Values estimated by a neural network for real and hypothetical materials (not simulated directly).

| formula | space group | theory | vibrational Helmholtz energy A$_{vib}$ at 100 K [meV/atom] |
|---|---|---|---|
| triclinic Ga$_6$Fe$_5$Si$_5$Bi$_4$O$_{18}$ | No. 2 | ML-r²SCAN+U | 63.1 |
| monoclinic UCo$_2$O$_5$ | No. 15 | ML-r²SCAN | 56.3 |
| monoclinic Al$_2$BaSi$_2$O$_8$ | No. 15 | ML-r²SCAN | 88.0 |
| monoclinic AgAlSe$_2$O$_8$ | No. 12 | ML-r²SCAN | 73.2 |
| monoclinic Nb$_4$MnHf$_2$O$_{15}$ | No. 10 | ML-r²SCAN | 67.1 |
| orthorhombic NbGaSe$_4$ | No. 30 | ML-r²SCAN | 24.0 |
| cubic HfOSe | No. 198 | ML-r²SCAN | 43.5 |
| rhombohedral Bi$_2$Te$_2$O | No. 166 | ML-r²SCAN+rVV10 | 13.6 |
| trigonal SrCaSbWO$_6$ | No. 165 | ML-r²SCAN+U | 55.6 |
| trigonal Co$_3$Fe$_3$SiGe$_5$ | No. 156 | ML-r²SCAN | 34.5 |
| rhombohedral MoSc$_6$O$_{12}$ | No. 160 | ML-r²SCAN | 68.5 |
| orthorhombic MgSrSi$_2$ | No. 62 | ML-r²SCAN | 36.0 |
| MgCdTe2 | R3m | ML-r²SCAN+rVV10 | 15.1 |
| orthorhombic GaHg$_2$AgO$_4$ | No. 31 | ML-r²SCAN+rVV10 | 41.6 |
| monoclinic Mn$_5$Co$_3$O$_{16}$ | No. 8 | ML-r²SCAN+U | 81.5 |
| monoclinic ordered HfGa$_4$Si$_{5.5}$Ge$_{0.5}$HgO$_{21}$ | No. 14 | ML-r²SCAN | 85.8 |
| Ti2Ru3Sb2 | R3m | ML-r²SCAN | 33.0 |
| monoclinic TiAc$_2$O$_5$ | No. 14 | ML-r²SCAN | 54.1 |
| TlAlSiO4 | Pnma | ML-r²SCAN | 77.1 |
| Th2ZrC3 | P-3m1 | ML-r²SCAN | 45.2 |
| orthorhombic VAgCaO$_4$ | No. 62 | ML-r²SCAN | 58.7 |
| monoclinic Sn$_2$FeCu$_4$S$_7$ | No. 5 | ML-r²SCAN | 31.7 |
| MgHgSb4S8 | Fddd | ML-r²SCAN+rVV10 | 25.7 |
| monoclinic ordered LuSI$_{0.75}$Br$_{0.25}$ | No. 9 | ML-r²SCAN+rVV10 | 19.7 |